Properties predicted by machine learning for possibly hypothetical materials.

crystal, theory, remark, unrelaxed work of separation [J m-2]
Lu on amorphous HfO2, ML-r2SCAN, a learned potential made the glass, 4.46
Ag3Hf gate on a-Al2O3, ML-r2SCAN, a learned potential made the glass, 1.01
"WZr gate on a-Al2O3, with 2 O/nm² at the interface", ML-r2SCAN, a learned potential made the glass, 3.16
"crystalline Hf3TiN4 gate on a-ZrO2, with 7 O/nm² at the interface", ML-r2SCAN, a learned potential made the glass, 5.38
BiNi gate on a-ZrO2, ML-r2SCAN, a learned potential made the glass, 0.08
Ta3Si on amorphous HfO2, ML-r2SCAN, a learned potential made the glass, 2.64
Zn3Sc gate on a-ZrO2, ML-r2SCAN, a learned potential made the glass, 2.62
NiPt gate on a-SiO2, ML-r2SCAN, a learned potential made the glass, 0.60
"crystalline Zr3HfN4 gate on a-HfO2, with 7 O/nm² at the interface", ML-r2SCAN, a learned potential made the glass, 4.60
Ba3Ni on amorphous HfO2 with 2 O/nm² between them, ML-r2SCAN, a learned potential made the glass, 2.53
largely disordered Zr3Ta on amorphous ZrO2, ML-r2SCAN, a learned potential made the glass, 4.50
crystalline Zr3MoC4 on amorphous ZrO2 with 2 O/nm² between them, ML-r2SCAN, a learned potential made the glass, 4.08
crystalline HfW gate on a-ZrO2, ML-r2SCAN, a learned potential made the glass, 4.34
largely disordered Rh3Y on amorphous ZrO2, ML-r2SCAN, a learned potential made the glass, 3.74
BaBe on amorphous ZrO2, ML-r2SCAN, a learned potential made the glass, 2.93
crystalline IrNi on amorphous Al2O3, ML-r2SCAN, a learned potential made the glass, 1.35
CrIr on amorphous Al2O3 with 4.5 O/nm² between them, ML-r2SCAN, a learned potential made the glass, 2.03
"Ti3Nb gate on a-ZrO2, with 7 O/nm² at the interface", ML-r2SCAN, a learned potential made the glass, 3.56
Ir3Al gate on a-SiO2, ML-r2SCAN, a learned potential made the glass, 0.94
crystalline AlTa gate on a-HfO2, ML-r2SCAN, a learned potential made the glass, 2.78
AuHf gate on a-HfSiO4, ML-r2SCAN, a learned potential made the glass, 2.06
In3Zr on amorphous HfSiO4, ML-r2SCAN, a learned potential made the glass, 0.44
"lead gate on a-HfSiO4, with 7 O/nm² at the interface", ML-r2SCAN, a learned potential made the glass, 1.86
"crystalline PtV gate on a-ZrO2, with 7 O/nm² at the interface", ML-r2SCAN, a learned potential made the glass, 3.26